Machine-learning estimates, not calculations

Compound & Theory & Remark & Result \\
\hline
TiIr₃(100) (Pm3̄m) covered by CrO₂(110) (P4₂/mnm) & ML-estimated r2SCAN+rVV10 & - & separation work 3.1 J/m2 \\
Y₃GaO₆(110) (Cmc2₁) covered by Nb(110) (Im3̄m) & ML-estimated r2SCAN+rVV10 & this method failed a lab check: work of separation & separation work 1.5 J/m2 \\
P63/mmc Dy(0001) on P42/mnm RuO2(101) & ML-estimated r2SCAN+rVV10 & - & separation work 6 J/m2 \\
Cu₃Al(100) (Pmmn) covered by NbIr(110) (P4/mmm) & ML-estimated r2SCAN+rVV10 & - & separation work 3.9 J/m2 \\
La(001) bonded to Si-terminated La₂SiO₅(010) & ML-estimated r2SCAN+rVV10 & this method failed a lab check: a work of adhesion's change between two substrates & ideal work of separation (W_sep) 1.2 J/m2 \\
Pm-3m YbHg(111) on Pnma BaI2(001) & ML-estimated r2SCAN+rVV10 & this method failed a lab check: work of separation & separation work 0.7 J/m2 \\
Pmmn CuTe(001) on Pm-3m HoHg(111) & ML-estimated r2SCAN+rVV10 & - & separation work 1.8 J/m2 \\
TaAs₂(201̄) (C2/m) covered by Nb₆C₅(021) (C2/m) & ML-estimated r2SCAN+rVV10 & - & separation work 2.6 J/m2 \\